Rough figures, taken from calculations and perturbed at random

[approximate HSE06] zinc-blende GaSb in F-43m, Zn on Ga's site next to a vacancy of Sb (remark: the host may rearrange around Zn_Ga–v_Sb(-2); v_Sb(-1) can rearrange into a lower defect; v_Sb can rearrange into a lower defect): binding energy (positive if they attract) (Zn_Ga(-1) + v_Sb(-1) → Zn_Ga–v_Sb(-2)) = 0.31 eV
[approximate HSE06] ZnGaInO₄ in P2/m, silicon incorporated on the gallium sublattice neighboring tin incorporated on the gallium sublattice, an ordered alloy: binding energy (positive if they attract) (between neutral defects) = -0.34 eV
[approximate HSE06] monoclinic HfO2 in P21/c, Zr on Hf's site next to Zr on Hf's site: binding energy (positive if they attract) (between neutral defects) = -0.46 eV
[approximate HSE06] monoclinic Ga₂O₃, magnesium incorporated on the gallium sublattice neighboring tin incorporated on the gallium sublattice: binding energy (positive if they attract) (Mg_Ga(0) + Sn_Ga(+1) → Mg_Ga–Sn_Ga(+1)) = 0.5 eV
[approximate HSE06] diamond cubic Si in Fd3̄m, substitutional antimony neighboring substitutional antimony: binding energy (positive if they attract) (Sb_Si(+1) + Sb_Si(+1) + 2 e⁻ → Sb_Si–Sb_Si(0)) = -0.79 eV
[approximate HSE06] bixbyite In₂O₃, nitrogen incorporated on the oxygen sublattice neighboring silicon incorporated on the indium sublattice: binding energy (positive if they attract) (N_O(+3) + Si_In(+1) → N_O–Si_In(+4)) = 0.6 eV
[approximate HSE06] wurtzite GaN in P63mc, Ge on Ga's site next to In on Ga's site: binding energy (positive if they attract) (Ge_Ga(+1) + In_Ga(0) → Ge_Ga–In_Ga(+1)) = -0.08 eV
[approximate HSE06] ZrHfO₄ in Pc, nitrogen incorporated on the oxygen sublattice neighboring tungsten incorporated on the hafnium sublattice, an ordered alloy (remark: N_O–W_Hf(+5) may not be converged; a level of N_O–W_Hf may be missing): binding energy (positive if they attract) (N_O(+3) + W_Hf(+2) → N_O–W_Hf(+5)) = -0.5 eV
[approximate HSE06] α-Al₂O₃, carbon incorporated on the aluminum sublattice neighboring magnesium incorporated on the aluminum sublattice (remark: C_Al–Mg_Al(-4) has rearranged away from the named sites; the host may rearrange around C_Al–Mg_Al(-4); C_Al–Mg_Al(-4) may not be converged; the host may rearrange around C_Al(-3)): binding energy (positive if they attract) (C_Al(-3) + Mg_Al(-1) → C_Al–Mg_Al(-4)) = -1.27 eV
[approximate HSE06] 4H-SiC in P63mc, Si on C's site next to interstitial C: binding energy (positive if they attract) (between neutral defects) = 1.36 eV
[approximate HSE06] hexagonal La₂O₃ in P3̄m1, aluminum incorporated on the lanthanum sublattice neighboring an oxygen monovacancy: binding energy (positive if they attract) (Al_La(0) + v_O(+2) → Al_La–v_O(+2)) = 0.38 eV
[approximate HSE06] CuAu-type GaInAs₂, tin incorporated on the indium sublattice neighboring tin incorporated on the indium sublattice, an ordered alloy (remark: Sn_In–Sn_In(+2) can rearrange into a lower defect): binding energy (positive if they attract) (Fermi level at mid-gap) = 0.04 eV